Surrogate-model predictions

| Formula | Space group | Case | Theory | Remark | Result |
|---|---|---|---|---|---|
| monoclinic HfO2 | P21/c | Na on Hf's site next to interstitial Li | surrogate HSE06 | shallow levels aren't counted | (+/2+) thermodynamic transition level above the valence band edge 0.31 eV |
| 4H-silicon carbide | - | pair made of the potassium interstitial and a boron substitutional on carbon | ML-HSE06 | - | complex binding energy for (B$_{\mathrm{C}}$-K$_{\mathrm{i}}$)$^{+}$ formed from B$_{\mathrm{C}}^{0}$ + K$_{\mathrm{i}}^{+}$ (isolated defects minus complex) 0.49 eV |
| titanium disilicide | No. 70 | migration of the fluorine interstitial, C54 | ML-estimated r2SCAN | - | migration barrier 0.93 eV |
| c-silicon | - | pair made of the copper interstitial and substitutional antimony | surrogate HSE06 | - | complex binding energy for (Sb$_{\mathrm{Si}}$-Cu$_{\mathrm{i}}$)$^{0}$ formed from Sb$_{\mathrm{Si}}^{+}$ + Cu$_{\mathrm{i}}^{0}$ + e⁻ (isolated defects minus complex) 0.25 eV |
| zinc-blende SiGe | F-43m | Be on Ge's site next to a vacancy of Si, an ordered alloy | ML-estimated HSE06 | - | complex binding energy for (Be$_{\mathrm{Ge}}$-V$_{\mathrm{Si}}$)$^{2-}$ formed from Be$_{\mathrm{Ge}}^{2-}$ + V$_{\mathrm{Si}}^{0}$ (isolated defects minus complex) 0.45 eV |
| tetragonal STO | - | pair made of a strontium-site vacancy and a carbon substitutional on oxygen | ML-predicted HSE06 | shallow levels aren't counted | (2+/4+) thermodynamic transition level above the valence band edge 2.02 eV |
| cubic BAs | F-43m | As on B's site next to N on As's site | surrogate HSE06 | shallow levels aren't counted | (-/0) thermodynamic transition level above the valence band edge 1.61 eV |
| anatase TiO2 | I41/amd | vacancy of Ti next to interstitial Mn | surrogate HSE06 | - | complex binding energy for (V$_{\mathrm{Ti}}$-Mn$_{\mathrm{i}}$)$^{2-}$ formed from V$_{\mathrm{Ti}}^{4-}$ + Mn$_{\mathrm{i}}^{2+}$ (isolated defects minus complex) 2.33 eV |
| sapphire (aluminum oxide) | - | pair made of the copper interstitial and an iron substitutional on aluminum | surrogate HSE06 | - | complex binding energy for (Fe$_{\mathrm{Al}}$-Cu$_{\mathrm{i}}$)$^{2+}$ formed from Fe$_{\mathrm{Al}}^{0}$ + Cu$_{\mathrm{i}}^{2+}$ (isolated defects minus complex) 0.39 eV |
| 2H-aluminum nitride | - | pair made of a lithium substitutional on aluminum and an arsenic substitutional on nitrogen | surrogate HSE06 | - | complex binding energy for (As$_{\mathrm{N}}$-Li$_{\mathrm{Al}}$)$^{4+}$ formed from As$_{\mathrm{N}}^{3+}$ + Li$_{\mathrm{Al}}^{+}$ (isolated defects minus complex) 5.48 eV |
| 2H-molybdenum disulphide | - | pair made of a lithium substitutional on molybdenum and a chlorine substitutional on sulfur | ML-HSE06 | shallow levels aren't counted | (-/0) thermodynamic transition level below the conduction band edge 1.11 eV |
| beta-gallium(III) oxide | - | pair made of the fluorine interstitial and a scandium substitutional on gallium | surrogate HSE06 | shallow levels aren't counted | (0/+) thermodynamic transition level above the valence band edge 0.49 eV |